Task: estimate the ML-r2SCAN meta-GGA result for Zr4Zn3In [P4/mmm].
Answer: formation energy per atom -0.3 eV/atom

Q: What does ML-r2SCAN+rVV10 give for a Li₂Sr₄O₇(100) slab [P2₁/c, No. 14]?
A: The valence band maximum below the vacuum level is 3.4 eV.

Q: What does ML-r2SCAN+rVV10 give for a-Nb–Te–S (18 at.% Nb, 21 at.% Te and 61 at.% S) (remark: a learned potential made the glass)?
A: The elastic modulus is 23 GPa.

Q: What does ML-r2SCAN meta-GGA give for a Zn₅Mn(112) slab [Cm, No. 8]?
A: The γ_surf is 0.9 J/m².

Task: estimate the ML-r2SCAN+rVV10 result for Cd₂YKTe₄ [P-3m1, No. 164].
Answer: effective hole mass 0.6 m0

Q: What does ML-HSE06 hybrid DFT give for InRaIO₆ [P312, No. 149] (remark: without LO-TO splitting)?
A: The highest Γ-point phonon frequency is 695 cm-1.

Task: estimate the ML-r2SCAN with HSE06 band edges result for YB2 on InP(001) (remark: this method failed a lab check).
Answer: barrier height Φ_Bn 0.2 eV

Task: estimate the ML-r2SCAN meta-GGA result for NiBeSeS [Pbca, No. 61].
Answer: effective hole mass 1.1 m0

Task: estimate the ML-HSE06+SOC result for an In₀.₁₂₅Ga₀.₈₇₅As₀.₃₁₂₅Sb₀.₆₈₇₅/In₀.₃₁₂₅Ga₀.₆₈₇₅As₀.₈₇₅P₀.₁₂₅ heterostructure (substrate: InP(001)) (remark: this method failed a lab check).
Answer: conduction band offset E_c(In₀.₃₁₂₅Ga₀.₆₈₇₅As₀.₈₇₅P₀.₁₂₅) − E_c(In₀.₁₂₅Ga₀.₈₇₅As₀.₃₁₂₅Sb₀.₆₈₇₅) -0.4 eV

Q: What does ML-r2SCAN meta-GGA give for a SrSc gate electrode on a-ZrO₂ (remark: a learned potential made the glass; this method failed a lab check)?
A: The effective workfunction Φ_eff is 3.5 eV.

Task: estimate the ML-r2SCAN meta-GGA result for a dilute Si impurity in Hf [P6₃/mmc, No. 194].
Answer: enthalpy of solution from the pure element -0.6 eV

Task: estimate the ML-r2SCAN meta-GGA result for a-Si-Al-B-O-N (cation ratio Si:Al:B = 49:29:22, N/(N+O) = 0.49) (remark: a learned potential made the glass).
Answer: static dielectric constant ε_0 6.9

Q: What does ML-r2SCAN meta-GGA give for Sr4NbFeB2O11 [Cm]?
A: The static k value is 24.

Q: What does ML-HSE06 hybrid DFT give for substitutional Te on the As site in AuGeAs [C2, No. 5] (remark: further charges may be stable)?
A: The E(+/0) - E_VBM is 0.4 eV.

Task: estimate the ML-HSE06+SOC result for an Al₀.₃₁₂₅In₀.₆₈₇₅As/Zn₀.₄₃₇₅Cd₀.₄₃₇₅Mg₀.₁₂₅Se heterostructure (substrate: Zn₀.₆₂₅Cd₀.₃₇₅Se(001)) (remark: this method failed a lab check).
Answer: valence band offset E_v(In₀.₆₈₇₅Al₀.₃₁₂₅As) − E_v(Zn₀.₄₃₇₅Cd₀.₄₃₇₅Mg₀.₁₂₅Se) 0.9 eV

Q: What does ML-DD-RSH-CAM give for a Te-on-Ga antisite defect in AlGaTe₃ [Cc, No. 9] (remark: further charges may be stable)?
A: The E(+/0) - E_VBM is 0.3 eV.

Task: estimate the ML-r2SCAN+rVV10 result for a-TiZrAlOx (Ti:Zr:Al = 77:19:4) (remark: a learned potential made the glass).
Answer: elastic modulus 129 GPa

Q: What does ML-r2SCAN meta-GGA give for Zr₃Si₂/InP(100)?
A: The interfacial energy is -0.2 J/m².

Task: estimate the ML-HSE06 hybrid DFT result for a ZrP₄S₁₂(110) slab [I4₁/a, No. 88] (from the bulk band edges).
Answer: valence band maximum below the vacuum level 7.1 eV

Q: What does ML-r2SCAN meta-GGA give for the (010) surface of GdB3O6 [P21/c]?
A: The valence band maximum below the vacuum level is 7.0 eV.

Q: What does ML-HSE06+SOC give for an AlP₀.₃₁₂₅As₀.₆₈₇₅/Ga₀.₆₂₅In₀.₃₇₅P heterostructure (substrate: GaAs(110)) (remark: this method failed a lab check)?
A: The conduction band offset E_c(In₀.₃₇₅Ga₀.₆₂₅P) − E_c(AlAs₀.₆₈₇₅P₀.₃₁₂₅) is 0.2 eV.

Q: What does ML-r2SCAN meta-GGA give for Ag2SbO4 [P4122]?
A: The predicted electronic band gap is 0.1 eV.

Task: estimate the ML-HSE06 hybrid DFT result for a Ba₅As₂O₂(001) slab [C2/m, No. 12] (from the bulk band edges).
Answer: valence band maximum below the vacuum level 2.4 eV

Task: estimate the ML-r2SCAN meta-GGA result for Ga₈Cu₇NaO₁₆ [C2/m, No. 12].
Answer: static k value 10

Task: estimate the ML-r2SCAN meta-GGA result for PdAu6In [P-6m2].
Answer: mean linear CTE at 300 K 18 10⁻⁶/K

Task: estimate the ML-r2SCAN meta-GGA result for CsYH4 [P4/nbm].
Answer: effective hole mass 0.7 m0

Q: What does ML-HSE06 hybrid DFT give for substitutional Zn on the Li site in NbLi₃Se₄ [P-43m, No. 215] (remark: further charges may be stable)?
A: The E(+/0) - E_VBM is 2.1 eV.

Task: estimate the ML-HSE06 hybrid DFT result for Ga₃In₃Ge₂F₁₂ [I4, No. 79].
Answer: predicted electronic band gap 3.5 eV

Task: estimate the ML-GGA-PBEsol result for Ac₂AsSe [R-3m, No. 166].
Answer: shear elastic modulus 37 GPa

Q: What does ML-r2SCANh give for In₂Sc₄S₉ [P-3c1, No. 165] (remark: without LO-TO splitting)?
A: The highest Γ-point phonon frequency is 376 cm-1.

Q: What does ML-r2SCAN+U and HSE06 give for GaMnW₂S₆ [P1, No. 1]?
A: The static k value is 13.

Q: What does ML-r2SCAN+rVV10 give for Mg₃Hf₄Sr₂₁O₃₂ [Fm-3m, No. 225]?
A: The shear elastic modulus is 61 GPa.